orthorhombic CuYCaTeSe2 (space group No. 63), Br(Se) defect by ML-DD-RSH-CAM (remark: further charges may be stable) -> (+/0) CTL above the VBM 1.7 eV
cubic Na2Se (space group No. 225), Gd(Na) defect by ML-r²SCAN with HSE06 band edges (remark: further charges may be stable; 4f levels left out) -> (+/0) CTL above the VBM 3.0 eV
orthorhombic SnZnAsP (space group No. 24), Al(Zn) defect by ML-HSE06 (remark: further charges may be stable) -> (+/0) CTL above the VBM 1.1 eV
tetragonal CrNa2Se4 (space group No. 111), Na(i) defect by ML-r²SCAN+rVV10 with HSE06 band edges (remark: further charges may be stable) -> (+/0) CTL above the VBM 1.1 eV
Sr2MgUO6 (space group Imma), Pr on Sr's site by ML-HSE06 (remark: further charges may be stable; 4f levels left out) -> (+/0) CTL above the VBM 2.9 eV
monoclinic RhB26N27 (space group No. 8), v(N) defect by ML-HSE06 (remark: further charges may be stable) -> (+/0) CTL above the VBM 1.9 eV
cubic spinel In5AgS8 (space group No. 216), Mn(In) defect by ML-r²SCAN with HSE06 band edges (remark: further charges may be stable) -> (+/0) CTL above the VBM 0.6 eV
monoclinic AuRb2PO4 (space group No. 9), v(Au) defect by ML-r²SCAN with HSE06 band edges (remark: further charges may be stable) -> (+/0) CTL above the VBM 0.4 eV
cubic ordered Hg0.25Cd0.75O (space group No. 215), O(Hg) defect by ML-DD-RSH-CAM (remark: further charges may be stable) -> (+/0) CTL above the VBM 0.9 eV
rhombohedral TmCsSe2 (space group No. 166), v(Se) defect by ML-HSE06 (remark: further charges may be stable; 4f levels left out) -> (+/0) CTL above the VBM 2.5 eV
hexagonal GaAs (space group No. 186), Se(As) defect by ML-r²SCAN+rVV10 with HSE06 band edges (remark: further charges may be stable) -> (+/0) CTL above the VBM 1.3 eV
cubic NiTiGe (space group No. 216), Sb(Ge) defect by ML-r²SCAN with HSE06 band edges (remark: further charges may be stable) -> (+/0) CTL above the VBM 0.8 eV
triclinic ordered Zr0.5Ti0.5O2 (space group No. 1), Al(Zr) defect by ML-r²SCAN with HSE06 band edges (remark: further charges may be stable) -> (+/0) CTL above the VBM 1.0 eV
rhombohedral MoY6O12 (space group No. 148), Sb(Mo) defect by ML-r²SCAN with HSE06 band edges (remark: further charges may be stable) -> (+/0) CTL above the VBM 0.6 eV
orthorhombic Sn15Zn14Cs2As23P7 (space group No. 62), Ga(Sn) defect by ML-HSE06 (remark: further charges may be stable) -> (+/0) CTL above the VBM 0.0 eV
monoclinic Be8Ge8SbAs3P12 (space group No. 5), Ge(As) defect by ML-HSE06 (remark: further charges may be stable) -> (+/0) CTL above the VBM 0.0 eV